Approximate values from a learned model for real and hypothetical materials (not first-principles results):

Within ML-r2SCAN+rVV10, Y₄SbAs₂P (#10) is found to have an estimated energy band gap of 0.00 eV.
Within ML-r2SCANh, P₂Te₃ (#166) is found to have an estimated energy band gap of 0.40 eV.
Within ML-r²SCAN, LaCu₃ (#63) is found to have an estimated energy band gap of 0.00 eV.
Within ML-r2SCAN+rVV10, C₂₆H₆F₁₀O₂ (#2) is found to have an estimated energy band gap of 2.11 eV.
Within ML-r²SCAN, Cu₂AuInS₄ (#121) is found to have an estimated energy band gap of 0.00 eV.
Cs₂Th₃Ti₄ (#166) was studied in ML-r²SCAN, where its estimated energy band gap equals 0.00 eV.
Within ML-r2SCAN+rVV10, Ho₃H₆Br₂ClO₆ (#11) (remark: 4f levels left out) is found to have an estimated energy band gap of 4.96 eV.
Within ML-r2SCAN+rVV10, UVN2 (Pnma) is found to have an estimated energy band gap of 0.00 eV.
Within ML-r2SCAN+rVV10, CdAl₃SiN₅ (#4) is found to have an estimated energy band gap of 3.37 eV.
Fe₂SnAs (#14) was studied in ML-r²SCAN, where its estimated energy band gap equals 0.00 eV.
Au₆GaSb (#2) was studied in ML-r²SCAN, where its estimated energy band gap equals 0.00 eV.
Within ML-r²SCAN, Ga₄Fe₄Co₃Ni₃ (#12) is found to have an estimated energy band gap of 0.00 eV.
Fe₄Te₁₂Br₄O₃₉ (#15) was studied in ML-r2SCAN+U+rVV10, where its estimated energy band gap equals 1.51 eV.
Hg6MgSc2HfSe11S3 (Pm) was studied in ML-r2SCAN+rVV10, where its estimated energy band gap equals 0.48 eV.
Within ML-r2SCAN+rVV10, Cs₄HgBr₃ (#123) is found to have an estimated energy band gap of 0.00 eV.
TlHgICl2 (P21/m) was studied in ML-r2SCAN+rVV10, where its estimated energy band gap equals 2.39 eV.